None of the values below was calculated or measured; each is a machine-learned estimate of what the named method would yield. Some random noise has been added.

What does estimated r2SCAN give for the segregation energy (energy change on moving the dopant from inside the semiconductor to its most stable interface site) of one Ta atom in an interstitial position at the junction of Zr2Ag and Si(001) (remark: an idealized interface)? about -2.38 eV.
Property: interface segregation energy (referenced to the dopant inside the semiconductor, negative if the best interface site attracts it); system: substitutional N at the GdSi2/Ge(111) interface (remark: an idealized interface); estimated r2SCAN value: about -4.1 eV.
The entry for NbRh3 on Si(001) with one C atom in an interstitial position at the interface (remark: an idealized interface) records the estimated r2SCAN interfacial dopant segregation energy as -2.05 eV.
The value we adopt for the estimated r2SCAN bulk-to-interface transfer energy (dopant energy at the best interface site minus that in the semiconductor) of an extra Fe atom between lattice sites at an interface site in the TaSi2/Ge(111) stack (remark: an idealized interface) is -3.3 eV.
The short answer is that the estimated r2SCAN interfacial dopant segregation energy for interstitial vanadium sitting between the Ni2Si film and the SiGe(110) surface (remark: an idealized interface) is about -1.9 eV.
Q: What is the estimated r2SCAN segregation energy (best interface site versus semiconductor bulk, negative values favour pile-up) for the AuAl2 (fluorite type)/Si(001) heterointerface hosting interstitial Cu (remark: an idealized interface)? A: -1.02 eV.
For the bulk-to-interface segregation energy of one Ga atom in place of a host Si atom at the buried interface of K (bcc)-covered Si(001) (remark: an idealized interface), estimated r2SCAN yields -1.1 eV.
